Estimated by a model fitted to DFT

[surrogate r2SCAN+rVV10] P213 PdGa(110) on P-31m Ta2N(10-10): W_sep = 3.08 J/m^2
[surrogate r2SCAN+rVV10] P42/mnm CrO2(110) on Im-3m V(100): W_sep = 5.24 J/m^2
[surrogate r2SCAN+rVV10] cobalt (0001)/Y-terminated aluminium diboride-structured yttrium diboride (11−21) (remark: this method has passed no lab check, and failed one on pairs that react): W_sep = 2.34 J/m^2
[surrogate r2SCAN+rVV10] tetragonal Nb3Si2 (100) on top of fcc copper (110): W_sep = 3.77 J/m^2